Mg8O32P8SeSr3 (P3, no. 143) by ML-PBE0 -> formation enthalpy -2.67 eV per atom
Al2As2S5SnTl2 (Cc, no. 9), evaluated at temperature T = 300 K by ML-r²SCAN -> lattice thermal conductivity κl in the absence of isotopic disorder 0.56 W/(m K)
Tl2SiTe4 (P-1) by ML-HSE -> predicted E_gap 1.21 eV
yttrium oxyfluoride (YOF) (R-3m, no. 166), carbon atom occupying an oxygen lattice site (CO) by ML-HSE (remark: further charges may be stable) -> acceptor ionization energy (0/1-) 3.59 eV
BFeMo (Pnma, no. 62) by ML-r²SCAN (remark: without LO-TO splitting) -> top zone-centre optical mode 589 1/cm
GeO14SiV4 (Pm, no. 6) by ML-r2SCAN+rVV10 -> predicted E_gap 2.16 eV
Fe3H (P-4m2, no. 115), (112) surface by ML-r²SCAN -> surface energy per unit area 1.97 J/m^2
a-Hf0.42S0.31Sb0.2Se0.07 by ML-r2SCAN+rVV10 (remark: a learned potential made the glass) -> mass per unit volume 8.94 g/cc